Task: estimate the ML-r²SCAN+rVV10 result for SrYLaTe4 in #10.
Answer: hole DOS effective mass 0.84 m_e

Q: What does ML-r²SCAN+rVV10 give for C6H8Cl2F3N3 in #63?
A: The predicted dE_g^dir/d ln V is 0.53 eV.

Task: estimate the ML-DFT-r2SCAN result for Au3GeBi2 in #44.
Answer: figure of merit ρ0λ 12.9 ×10⁻¹⁶ Ω m²

Q: What does ML-r²SCAN+rVV10 give for AgAl2AsS2 in #119?
A: The predicted dE_g^dir/d ln V is -2.17 eV.